Surrogate-model predictions (not simulated directly)

formula, symmetry, case, functional, remark, result
Ga4O8Sn, "R-3m, No. 166", -, ML-hybrid DFT (HSE06), -, estimated energy band gap 3.78 eV
(001)-oriented Cu3N3Nb2S surface, "P1, No. 1", -, ML-r2SCAN+rVV10, -, γ_surf 1.04 J/m2
MgN2Zr, "R-3m, No. 166", sulfur-on-nitrogen substitution (S_N), ML-r2SCAN with HSE06 band edges, further charges may be stable, donor level (+1/0) above E_v 2.03 eV
melt-quenched amorphous Mg51Sb19Te25Se5, -, -, ML-r2SCAN+rVV10, a learned potential made the glass, Young's modulus 41.6 GPa
Ag3Tb7Te12, "P31m, No. 157", temperature: 300, ML-DFT (r2SCAN), -, "isotopically pure average lattice thermal conductivity at 300 K (r2SCAN, BTE) 0.85 W m⁻¹ K⁻¹"
Ag2CsTe2, "P-1, No. 2", "neutral tellurium vacancy (V_Te), Te-rich conditions", ML-DFT (r2SCAN), -, formation energy E_f 1.08 eV
(210)-oriented BiCa3Te5 surface, "P4/mmm, No. 123", -, ML-r2SCAN+rVV10, -, γ_surf 0.46 J/m2
BaSeO3F2, Pmn21, -, ML-hybrid DFT (HSE06), -, static k value 8.0
SrHf0.5Zr0.5O3/strontium zirconate heterojunction on a (001) Ba0.5Ca0.5Sn0.75Ti0.25O3 substrate, -, -, an ML model of a dielectric-dependent hybrid + SOC, this method failed a lab check, conduction band step from SrZr0.5Hf0.5O3 to SrZrO3 -0.23 eV
melt-quenched amorphous 68.4SiO2·25La2O3·6.6Al2O3, -, -, an ML model of a learned potential, -, density 4.04 g/cm³
(010)-oriented CsS2SeTlZr surface, "P21/c, No. 14", -, ML-DFT (r2SCAN), -, ionization potential (IP) 4.58 eV
Ac2BeO4, "Pnma, No. 62", "neutral beryllium vacancy (V_Be), Be-rich conditions", ML-DFT (r2SCAN), -, formation energy E_f 7.36 eV
beryllium–3C-SiC(100) interface, -, -, ML-r2SCAN with HSE06 band edges, this method failed a lab check, n-SBH 0.18 eV
cubic scandium fluoride (110)/orthorhombic strontium pyrotantalate (010) stack, -, -, ML-r2SCAN+rVV10, this method failed a lab check, work of interfacial separation 1.02 J/m2
CaIr4La8Nb3Rh21, "Amm2, No. 38", -, ML-DFT (r2SCAN), -, estimated energy band gap 0.00 eV
(010)-oriented NiP3Si2 surface, "Imm2, No. 44", -, ML-DFT (r2SCAN), -, workfunction 5.17 eV